Estimates, from a fitted model

Each compound, then its ML-estimated energy gap [electron volts]
Tm2GeSe5, 1.37
Rb2ZnSe2 (Pbam), 3.39
Au0.83B0.17N5O14, 2.73
Rb3Ta2GeS11, 2.22
K3In3Si7Se20, 2.41
Sr5S4O, 4.03
Ba6MnV6SO22, 1.78
Ba2CdNa2(SeO)2, 2.55
B0.14Ga0.86As, 1.42
BaAgTmGeSe4, 1.64
KLi2Sb (potassium lithium antimonide), 1.49
ZrAg2SO6, 3.56
ordered Se0.5S1.5Si, 2.98
Cs2Hg3F8 (Cm), 3.79
AgHC2S4O2, 2.89
Mn0.25Fe0.75I2 (manganese iron iodide), 4.21
RbBr0.96Cl0.04, 7.05
Sn0.1Ge0.9Se, 1.08
K3AsS3 (#160), 2.98
HgK6O10PdSr4, 1.96
Y4Ge3S6O6, 3.44
ErGaCuO4 (R-3m), 2.06
La2CdSe4 (lanthanum cadmium selenide), 1.92
FeBi2Te0.36S3.64, 0.54
BiSb0.9As0.1TeSe2, 0.27
KSb2B3S10, 2.51
Na3CoSr6N6 (sodium cobalt strontium nitride), 0.84
Ca3Al2Cd6In6As14, 0.81
MgScCuTe3 (magnesium scandium copper telluride), 0.89
Rb2Ba0.04Zn4.96As4 (rubidium barium zinc arsenide) (#63), 0.97
Sr3SbAs, 1.18
Sr2Sb0.8P0.2N3, 2.14